Estimated by a model fitted to DFT

Ni₃Sn₄(001) on top of HoMg(110) | ML-estimated r²SCAN+rVV10 | ideal work of separation: 2.45 J m-2
Ag(111) on top of Zr₃AlN(001) | ML-estimated r²SCAN+rVV10 | ideal work of separation: 2.34 J m-2
Pd₂Ge(101̄0) on top of BiO₂(111̄) | ML-estimated r²SCAN+rVV10 (remark: this method failed a lab check: work of separation) | ideal work of separation: 1.83 J m-2
TaGe₂(101̄1) on top of MgS(100) | ML-estimated r²SCAN+rVV10 (remark: this method failed a lab check: work of separation) | ideal work of separation: 0.59 J m-2
HfH₂(112) on top of TlF(001) | ML-estimated r²SCAN+rVV10 (remark: this method failed a lab check: work of separation) | ideal work of separation: 1.31 J m-2
HfIr₃(111) on top of Cu₂GeTe₃(121) | ML-estimated r²SCAN+rVV10 | ideal work of separation: 2.76 J m-2
Zn(0001) on top of SrPd₅(0001) | ML-estimated r²SCAN+rVV10 | ideal work of separation: 3.37 J m-2
6H SiC(101̄0) on top of OsP₂(010) | ML-estimated r²SCAN+rVV10 | ideal work of separation: 4.58 J m-2
Pnma HfSi(210) on P21/m ZrSe3(001) | ML-estimated r²SCAN+rVV10 (remark: this method failed a lab check: work of separation) | ideal work of separation: 1.05 J m-2
NbAs₂(201̄) on top of Re(0001) | ML-estimated r²SCAN+rVV10 | ideal work of separation: 3.26 J m-2
Pd₄S(001) on top of Bi₂Te₂Se(0001) | ML-estimated r²SCAN+rVV10 (remark: this method failed a lab check: work of separation) | ideal work of separation: 1.52 J m-2
Ag(111) on top of NdHg(111) | ML-estimated r²SCAN+rVV10 | ideal work of separation: 1.76 J m-2
MgAl₂O₄(100) on top of RbF(100) | ML-estimated r²SCAN+rVV10 | ideal work of separation: 0.92 J m-2
Zr(0001) on top of BaAg₂(011) | ML-estimated r²SCAN+rVV10 | ideal work of separation: 1.8 J m-2
TaNi₃(010) on top of Ti₂O₃(0001) | ML-estimated r²SCAN+rVV10 | ideal work of separation: 2.82 J m-2
TaN(112̄0) [P6̄m2] on top of YPt₃(111) | ML-estimated r²SCAN+rVV10 | ideal work of separation: 4.31 J m-2